Co-P-C-Nb amorphous alloy (9 at.% P, 5 at.% C and 4 at.% Nb, balance Co) by ML-r²SCAN (remark: a learned potential made the glass) → formation energy relative to the pure elements 0.0 eV atom⁻¹